Values estimated by a neural network for real and hypothetical materials.

We ran ML-r²SCAN + spin-orbit coupling on CdBrCl in #221 and found that its coefficient α of the SOC-induced valence-band spin splitting is 0.0000 eV Å.

When Rh$_4$BaP$_{12}$ in #204 is calculated with ML-r2SCAN meta-GGA, the second-order elastic constant C$_{44}$ is 89.2 GPa.

When Cu$_2$Mg$_5$Ba in #71 is calculated with ML-r2SCAN meta-GGA, the second-order elastic constant C$_{13}$ is 27 GPa.

We ran ML-r2SCAN meta-GGA on Cu$_2$CeSi$_2$ in #139 (remark: probably metallic, and in good metals electrons carry most of the heat) and found that its minimum lattice thermal conductivity is 1.09 W/(m·K).

We ran ML-r²SCAN+rVV10 on GaAt in Cmcm and found that its predicted band gap with SOC is 0.71 eV.

We ran ML-r²SCAN+U on WTcCu$_2$O$_8$ in #1 and found that its energy of the lowest non-ferromagnetic order relative to the ferromagnetic state is -10 meV per magnetic atom.

When ordered K$_{0.5}$Na$_{0.5}$TeRuO$_6$ in #149 is calculated with ML-r2SCAN meta-GGA, the maximum longitudinal phonon frequency at the Gamma point is 745 cm-1.

When CoSr$_2$F$_6$ in #14 is calculated with ML-r²SCAN+U, the density of states effective mass of holes is 25.7 m₀.

We ran ML-r2SCAN meta-GGA on Rh$_4$Mg$_3$As$_2$ in #164 and found that its localized surface plasmon resonance quality factor −ε$_1$/ε$_2$ at 633 nm is 0.06.

When ZnPtHfMg in #216 is calculated with ML-r2SCAN meta-GGA, the A$_U$ is 1.60.

We ran ML-r2SCAN meta-GGA on Be$_6$MgN$_4$ in #166 and found that its v$_F$,rms is 6.87 ×10⁵ m/s.

When LaCsSe$_2$ in #166 is calculated with ML-r²SCAN+rVV10, the effective mass of holes in the a–b plane is 0.84 m₀.

When SnSr$_2$O$_2$Se$_2$ in #139 is calculated with ML-r2SCAN meta-GGA, the phonon free energy at 1000 K is -376 meV atom⁻¹.

We ran ML-r2SCAN meta-GGA on HfMoN2 in P4/mmm and found that its energy of the lowest non-ferromagnetic order relative to the ferromagnetic state is -24 meV per magnetic atom.

We ran ML-r2SCAN meta-GGA on PtNi$_2$Co in #99 and found that its second-order elastic constant C$_{33}$ is 300 GPa.

When Cd2MnGe2O7 in P-421m is calculated with ML-r²SCAN+U and HSE06, the maximum shear piezoelectric response d$_{shear}$ is 5.5 pC/N.

We ran ML-r2SCAN meta-GGA on Au$_2$Ca$_5$Ge in #140 and found that its volume-normalized absorption cross section of a small nanosphere in water (700–1350 nm) is 7.51 μm²/μm³.

When TmMnGdSrO$_6$ in #4 is calculated with ML-r²SCAN+U (remark: 4f moments left out), the J$_s$ is 0.203 T.

We ran ML-r2SCAN meta-GGA on CuPtAlSe4 in Imma and found that its minimum lattice thermal conductivity is 0.712 W/(m·K).

We ran ML-r2SCAN meta-GGA on Ir$_{21}$Hg$_{16}$GaTaSc$_{28}$ in #139 and found that its Young's modulus E is 128 GPa.

We ran ML-r2SCAN meta-GGA on Sn$_4$IrRhSc$_2$ in #38 and found that its v$_F$,rms is 5.09 ×10⁵ m/s.

When V6RhIn in Pm-3 is calculated with ML-r2SCAN meta-GGA, the optical dielectric constant (imaginary part, 633 nm) is 32.9.

We ran ML-r2SCAN meta-GGA on GaPd$_2$Ba in #194 and found that its g(E$_F$) is 0.466 per eV per atom.

When a neutral Fe vacancy in Fe5GaP in P4/mmm (Fe-rich) is calculated with ML-r2SCAN meta-GGA, the change in total magnetic moment is -2.27 μB.